# Values estimated by a neural network for possibly hypothetical materials (not calculations)

Al with Fe in solid solution (800 K)
functional: ML-r2SCAN meta-GGA
segregation free energy at grain boundaries (ΔF_seg): -0.35 eV

Au with Nb in solid solution (550 K)
functional: ML-r2SCAN meta-GGA
segregation free energy at grain boundaries (ΔF_seg): -0.20 eV

P in Cu at 700 K
functional: ML-r2SCAN meta-GGA
segregation free energy at grain boundaries (ΔF_seg): -0.85 eV

Mo with Cr in solid solution (600 K)
functional: ML-r2SCAN meta-GGA
segregation free energy at grain boundaries (ΔF_seg): -0.40 eV

Au with S in solid solution (900 K)
functional: ML-r2SCAN meta-GGA
segregation free energy at grain boundaries (ΔF_seg): -0.64 eV

Au in Pt at 900 K
functional: ML-r2SCAN meta-GGA
segregation free energy at grain boundaries (ΔF_seg): -0.14 eV

Pt in Al at 750 K
functional: ML-r2SCAN meta-GGA
segregation free energy at grain boundaries (ΔF_seg): -0.56 eV

Pt with H in solid solution (650 K)
functional: ML-r2SCAN meta-GGA
segregation free energy at grain boundaries (ΔF_seg): -0.13 eV

Ti with Cd in solid solution (800 K)
functional: ML-r2SCAN meta-GGA
segregation free energy at grain boundaries (ΔF_seg): -0.25 eV

Cu with Fe in solid solution (600 K)
functional: ML-r2SCAN meta-GGA
segregation free energy at grain boundaries (ΔF_seg): -0.15 eV

In in Ag at 800 K
functional: ML-r2SCAN meta-GGA
segregation free energy at grain boundaries (ΔF_seg): -0.11 eV

Ni with Br in solid solution (800 K)
functional: ML-r2SCAN meta-GGA
segregation free energy at grain boundaries (ΔF_seg): -1.24 eV